Approximate values from a learned model (not simulated directly).

Formula, Space group, Case, Theory, E_vac − E_F [eV]
Ca6Tl5, Immm, (001) surface, ML-r2SCAN meta-GGA, 2.88